Neural-network predictions for known or invented materials

Crystal; Functional; Remark; W_sep (unrelaxed) [J m⁻²]
Bi3Mn–hafnium oxide interface, with 7 O/nm² at the interface; ML-DFT-r2SCAN; a learned potential made the glass; 2.41
Al3W–alumina interface; ML-DFT-r2SCAN; a learned potential made the glass; 1.49
crystalline Mo3Ta–zirconia interface, with 2 O/nm² at the interface; ML-DFT-r2SCAN; a learned potential made the glass; 3.09
crystalline Nb3W–hafnium oxide interface; ML-DFT-r2SCAN; a learned potential made the glass; 3.08